These calculated values have been blurred a little, so none is exact.

Property: upper bound on the migration barrier (in all three dimensions); system: Ca hopping between interstitial positions in 4H-CSi (charge state +2); approximate r2SCAN value: about 2.9 eV.
For As migration by the interstitial mechanism in SnO2 (P42/mnm, rutile, charge +5), the upper bound on the migration barrier (in all three dimensions) at the approximate r2SCAN level of theory is about 2.1 eV.
We report the approximate r2SCAN upper bound on the migration barrier (within the (2 0 -1) plane) for Ni hopping between interstitial positions in θ-Al2O3 (charge state 0) as 2.4 eV.
The approximate r2SCAN number for the upper bound on the migration barrier (in all three dimensions) of Pd hopping between interstitial positions in hexagonal La2O3 (charge state 0) is 1.08 eV.
The approximate r2SCAN value of the upper bound on the migration barrier (in all three dimensions) for S hopping between interstitial positions in rutile O2Sn (charge state +2) is about 1.65 eV.
